Estimated by a model fitted to DFT

Calculations on orthorhombic NiSb2(101) on hexagonal BaAl2O4(0001) with ML-predicted r2SCAN+rVV10 (remark: this method failed a lab check: work of separation) yield an interface separation energy of 0.58 J/m^2. Calculations on Cmcm LaRh(010) on Pm-3m NbRh3(110) with ML-predicted r2SCAN+rVV10 yield an interface separation energy of 3.31 J/m^2. With ML-predicted r2SCAN+rVV10, we obtain for rhombohedral MoS2(0001) on cubic GeTe(111) an interface separation energy of 0.31 J/m^2. Calculations on rhombohedral PdCoO2(0001) on cubic LiF(100) with ML-predicted r2SCAN+rVV10 (remark: this method failed a lab check: work of separation) yield an interface separation energy of 0.85 J/m^2. Calculations on cubic Al(100) on trigonal BaMg2Sb2(0001) with ML-predicted r2SCAN+rVV10 (remark: this method failed a lab check: work of separation) yield an interface separation energy of 0.83 J/m^2. With ML-predicted r2SCAN+rVV10, we obtain for orthorhombic Y4C5(010) on hexagonal ZnS(10-10) (remark: this method failed a lab check: work of separation) an interface separation energy of 1.76 J/m^2. With ML-predicted r2SCAN+rVV10, we obtain for monoclinic ZnWO4(110) on hexagonal ScAl3C3(0001) an interface separation energy of 2.88 J/m^2. Calculations on cubic BaSnO3(100) on cubic IrAs3(110) with ML-predicted r2SCAN+rVV10 yield an interface separation energy of 1.28 J/m^2. With ML-predicted r2SCAN+rVV10, we obtain for hexagonal Ni3N(11-21) on cubic Au(110) an interface separation energy of 2.74 J/m^2. Calculations on hexagonal BN(0001) on cubic SrN2O6(111) with ML-predicted r2SCAN+rVV10 yield an interface separation energy of 0.27 J/m^2. With ML-predicted r2SCAN+rVV10, we obtain for Hf(0001) on C49-type TiSi2(111) (remark: this method has passed no lab check, and failed one on pairs that react) a work of interfacial separation per unit area of 3.79 J/m^2. With ML-predicted r2SCAN+rVV10, we obtain for orthorhombic YGe3(010) on cubic Ca3SnO(110) (remark: this method failed a lab check: work of separation) an interface separation energy of 1.32 J/m^2. Calculations on cubic YRh2(110) on orthorhombic Si2N2O(100) with ML-predicted r2SCAN+rVV10 (remark: this method failed a lab check: work of separation) yield an interface separation energy of 3.28 J/m^2. With ML-predicted r2SCAN+rVV10, we obtain for Rh(001) on CaMoO4(001) (remark: this method failed a lab check: a work of adhesion's change between two substrates) a work of interfacial separation per unit area of 1.18 J/m^2. Calculations on Fm-3m Yb(111) on Fd-3m Bi2Ru2O7(111) with ML-predicted r2SCAN+rVV10 yield an interface separation energy of 3.84 J/m^2. Calculations on P4/nmm HfSiS(001) on Pm-3m Ca3SnO(110) with ML-predicted r2SCAN+rVV10 (remark: this method failed a lab check: work of separation) yield an interface separation energy of 0.74 J/m^2. With ML-predicted r2SCAN+rVV10, we obtain for TiN(001) on BaSO4(100) (baryte structure) (remark: this method failed a lab check: a work of adhesion's change between two substrates) a work of interfacial separation per unit area of 0.85 J/m^2. Calculations on P-3m1 Sc2C(01-11) on Pnma FeB(110) with ML-predicted r2SCAN+rVV10 yield an interface separation energy of 3.7 J/m^2. With ML-predicted r2SCAN+rVV10, we obtain for Cmcm TiSi2(010) on P63/mmc Sr(10-10) an interface separation energy of 2.13 J/m^2. Calculations on orthorhombic PtF4(100) on SiO2(101) (P4_12_12) with ML-predicted r2SCAN+rVV10 yield an interface separation energy of 2.37 J/m^2. With ML-predicted r2SCAN+rVV10, we obtain for hexagonal Re(0001) on monoclinic CuAl(10-1) an interface separation energy of 3.78 J/m^2. With ML-predicted r2SCAN+rVV10, we obtain for P63/mmc Ta4AlC3(0001) on Fm-3m LaS(100) an interface separation energy of 1.91 J/m^2. With ML-predicted r2SCAN+rVV10, we obtain for Fm-3m Co2FeAl(100) on Im-3m Cr(110) an interface separation energy of 4.48 J/m^2. With ML-predicted r2SCAN+rVV10, we obtain for W(110) on MoB2(10−14) (remark: this method has passed no lab check, and failed one on pairs that react) a work of interfacial separation per unit area of 4.51 J/m^2.